- Li₂₅As₂N₃Cl₁₀ [P-1, no. 2], calculated at 300 K: ML-r²SCAN lattice thermal conductivity 1.25 W/(m K)
- BaCaV₂Bi₂Te [P1, no. 1], calculated at 300 K: ML-r²SCAN+rVV10 lattice thermal conductivity 1.53 W/(m K)
- BeTi2O5 [Cmcm], at 300 K: ML-r²SCAN lattice thermal conductivity 9.1 W/(m K)
- La2BaO4 [P42/ncm], at 300 K: ML-r²SCAN+U lattice thermal conductivity 2.21 W/(m K)
- Mg4GeSi [P4/mmm], at 300 K: ML-r²SCAN lattice thermal conductivity 8.0 W/(m K)
- MgNi₂SeO₆ [P2₁/c, no. 14], calculated at 300 K: ML-r²SCAN+U lattice thermal conductivity 4.7 W/(m K)
- Gd₂Cr₃Co₅Cl₃₀ [P-1, no. 2], calculated at 300 K: ML-r²SCAN+U lattice thermal conductivity 1.04 W/(m K)
- GdV(SiO4)2 [C2], at 300 K: ML-r²SCAN+U lattice thermal conductivity 2.71 W/(m K)